Zr3Mn3ZnRh2S12 (P-6m2); ML-r²SCAN; resistivity ρ at 300 K 174 μΩ cm
TiSSe (P2/m, no. 10); ML-r²SCAN+rVV10; Drude plasma energy ħΩ_p 1.03 eV
GaS2 (P2_1/c, no. 14), (001) surface; ML-r²SCAN+rVV10; IP 6.05 eV
Zn(10-10)/single-layer PbI2; ML-r²SCAN+rVV10; unrelaxed work of separation W_sep 0.25 J/m2
Ca2TiSe4 (Pbam), interstitial Ca, in the growth that favours it most; ML-r²SCAN+rVV10 with HSE06 band edges (remark: further charges may be stable); formation energy with the Fermi level at midgap 1.12 eV
CuFeO2 (C2/m, no. 12), (001) surface; ML-r²SCAN; IP 4.98 eV
non-crystalline Co–Li–Nb–Fe (60 at.% Co, 24 at.% Li, 12 at.% Nb and 4 at.% Fe); ML-r²SCAN (remark: a learned potential made the glass); energy of formation ΔEf 0.14 eV atom⁻¹
Nd8CdGa6Co3Cu2 (P4/mbm, no. 127); ML-r²SCAN; resistivity ρ at 300 K 149 μΩ cm
Cs2Y6Te9 (P-62m, no. 189), (0001) surface; ML-r²SCAN+rVV10; specific surface energy 0.31 J/m2
cubic Co2MnSi(110)/α-B6O(01-12) stack; ML-r²SCAN+rVV10 with HSE06 band edges (remark: this method failed a lab check); Schottky barrier height for electrons 1.22 eV
trigonal SrZn2P2(0001) with a zircon-type ZrSiO4(110) overlayer; ML-r²SCAN+rVV10 with HSE06 band edges; valence-band edge of ZrSiO4 above that of SrZn2P2 -4.68 eV
Zn (Fm-3m, no. 225), dilute solid solution of barium; ML-r²SCAN; solution energy E_sol (elemental solute reference) 2.59 eV